crystal	symmetry	theory	estimated bandgap [eV]
Sr2ScIrO6	C2/m	ML-HSE06 hybrid DFT	0.42
Cs2HAsO3	No. 11	ML-HSE06 hybrid DFT	5.55
Sc2ReB3	No. 63	ML-HSE06 hybrid DFT	0.00
Sr3TaFe2O9	No. 164	ML-HSE06 hybrid DFT	0.00
WO2(SO3)	Cc	ML-HSE06 hybrid DFT	1.67
CsAgSe	P4/nmm	an ML model of an optimally tuned hybrid with spin-orbit coupling	1.98
KSrTlC2O6	Cc	ML-HSE06 hybrid DFT	5.19
Li16Fe8AlIn7O32	C2	ML-HSE06 hybrid DFT	3.69